Estimates, from a fitted model

Columns: ML-estimated effective electron mass [m₀]; ML-estimated Young's modulus [gigapascals]; ML-estimated band gap [eV]
La0.96Tb0.04Br3 31.5 35.2 5.32
Hg0.1Cd1.35In1.1Sn0.45O4 (Fd-3m, cubic) 0.199 134 2.73
Cd0.725In1.1Hg0.725Pb0.45O4 0.176 106 1.97
SbS 0.361 37.5 1.29
ZrP0.0266N1.3034 0.470 310 1.71
FeI 2.33 30.7 2.50
BiTe0.75Se0.25Br 0.179 28.0 0.67
Zn3GaGe3SbP6 0.283 117 1.54
Sr0.98La0.02SnO3 0.377 212 4.39
Zn10KP7 0.259 81 1.34
CGa 0.383 222 1.82
GaTeBr 0.483 29.5 2.44
BaSiS3 0.93 39.1 4.06
Pb0.99Eu0.01Te 0.055 60 0.33
CaI0.04Br1.96 0.76 24.0 6.61
SnGa3Nb5Ca6O24 1.96 136 3.74
Cs10Sb4Te2S9 1.45 18.1 2.24
SbCl 0.378 19.6 1.53
FeHg5S8 0.404 42.4 1.43
P0.15As0.85O (P2_1/c, monoclinic) 1.26 30.5 3.15
CdN2 0.63 74 2.19
manganese diphosphide 1.32 305 0.38
GaAs0.99Te0.01 0.055 110 1.39
Sr0.96La0.04SnO3 0.377 210 4.44
Pb2Rb7Cl11 1.04 18.0 4.23
Pb0.99Pt0.01Te 0.055 60 0.30
Cr2MgSe4 (Imma, orthorhombic) 0.491 72 1.38
Ag0.3Na0.7Cl 0.466 31.7 4.68
Cd1.15In0.9B0.8Sn0.15O4 (Fd-3m, cubic) 0.316 132 3.30
ZnCa2As2 0.318 83 1.49
B0.76Ge0.24 0.65 283 1.97
CdSnAs1.9P0.1 (I-42d, tetragonal) 0.0229 64 0.28